Machine-learning estimates, not calculations

ML-HSE06 predicts that an empty F lattice site directly beside the Cr_i defect in fluorite CaF2 has a binding energy with pair and constituents neutral of 1.13 eV.